Machine-learning estimates, not calculations

Formula  Functional  Remark  W_sep [J/m^2]
F-43m InP(110) on Pnma AlO2H(100)  surrogate r2SCAN+rVV10  -  0.6
P6222 NbGe2 (0001)/Fm-3m Au (100) stack  surrogate r2SCAN+rVV10  -  2.55
P63/mmc MnAs (10-10)/I4/mmm In (110) stack  surrogate r2SCAN+rVV10  -  1.15
P42/mnm MgH2 (100)/P4/nmm PrSF (001) stack  surrogate r2SCAN+rVV10  -  0.66
I4/mmm TiH2(112) on Im-3m Mo(110)  surrogate r2SCAN+rVV10  -  3.34
K (110) on top of Sr-terminated SrVO3 (001) (cubic perovskite structure)  surrogate r2SCAN+rVV10  this method has passed no lab check, and failed one on pairs that react  0.28
P4/mmm TlAlF4(001) on P63mc GaN(10-10)  surrogate r2SCAN+rVV10  -  0.46
P63/mcm Zr5Si3(0001) on Fm-3m CdF2(111)  surrogate r2SCAN+rVV10  this method failed a lab check: work of separation  2.14